| Crystal | Symmetry | Functional | Shear modulus [GPa] |
|---|---|---|---|
| monoclinic Mn2Sn3As | P21 | ML-r2SCAN+rVV10 | 34.8 |